# Properties predicted by machine learning for possibly hypothetical materials (not simulated directly)

When amorphous As39S49Se12 is calculated with ML-r2SCAN+D3 (remark: a learned potential made the glass), the formation energy is -0.04 eV/atom.
When Sr2IrTaO6 [Fm-3m] is calculated with ML-DFT (r2SCAN), the high-frequency relative permittivity is 5.72.
When HfU2O8 (hafnium uranium oxide) [No. 198] is calculated with ML-DFT (r2SCAN), the compression modulus is 128 GPa.
We ran ML-DFT (r2SCAN) on SrNi2N2 (strontium nickel nitride) [No. 139] and found that its shear modulus is 52 GPa.